Rough figures, taken from calculations and perturbed at random.

Turning to Ga on InGaP2(001) (remark: this method failed a lab check: a barrier's change between two contacts on one III–V crystal; this method failed a lab check: a barrier's change between two nitrides or other such compounds on Si or Ge), the approximate r2SCAN with HSE06 band edges p-type Schottky barrier height amounts to 0.6 eV.
The table lists the approximate r2SCAN+rVV10 with HSE06 band edges p-type Schottky barrier height for Fm-3m Co2FeSi(110) on R-3m Ba3V2O8(01-12) (remark: this method failed a lab check: a barrier's change between two metals on one substrate) as 4.24 eV.
The approximate r2SCAN with HSE06 band edges number for the p-type Schottky barrier height of the MoIr/ZnO (000-1) interface (remark: this method failed its lab check) is 2.1 eV.
[approximate r2SCAN+rVV10 with HSE06 band edges] The p-type Schottky barrier height for Ccce AuSn4(001) on P63/mmc BN(0001) (remark: this method failed a lab check: a barrier's change between two metals on one substrate) is 2.5 eV.
For FePt (001) [P4/mmm]/YOF (0001) [R-3m] (remark: this method failed a lab check: a barrier's change between two metals on one substrate), we find the approximate r2SCAN+rVV10 with HSE06 band edges p-type Schottky barrier height to be 4.35 eV.
Property: p-type Schottky barrier height; system: AuZn (110) [Pm-3m]/BaSrTi2O6 (100) [I4mm] [perovskite (110)] (remark: this method failed a lab check: a barrier's change between two metals on one substrate); approximate r2SCAN+rVV10 with HSE06 band edges value: 2.9 eV.
Within approximate r2SCAN with HSE06 band edges, the p-type Schottky barrier height for the PtSi/Si (111) interface, with interfacial Te (remark: this method failed its lab check) comes to 1.2 eV.
